crystal; symmetry; system; theory; remark; result
NaScSiO4; Pnma; -; ML-HSE06 hybrid DFT; -; ε∞ 2.9
Zr7Ba2O16; R-3; Nb incorporated on the Zr sublattice; ML-DD-RSH-CAM; further charges may be stable; (0/+) level relative to the valence band maximum 4.9 eV
Sn2Cd2AsP3; C2; antisite P on the As sublattice, at the defect's most favorable μ limit; ML-r2SCAN with HSE06 band edges; further charges may be stable; E_form (EF at midgap) -0.1 eV
AlCoRh2(111) surface; Fm-3m; -; ML-r2SCAN meta-GGA; -; E_vac − EF 4.5 eV
NiPt3Si4; R3; -; ML-r2SCAN meta-GGA; -; plasma frequency ωp 3.1 eV
ScCa2AsS2; P-1; -; ML-r2SCAN+rVV10; -; low-frequency dielectric constant 19
tetragonal MoSi2(101)/orthorhombic Ca2SiO4(110) stack; -; -; ML-r2SCAN+rVV10 with HSE06 band edges; this method failed a lab check; Schottky barrier to the conduction band 2.2 eV
Ag8Na16Rb7CsH32; I4/mmm; -; ML-r2SCAN meta-GGA; -; hole effective mass 1.2 mₑ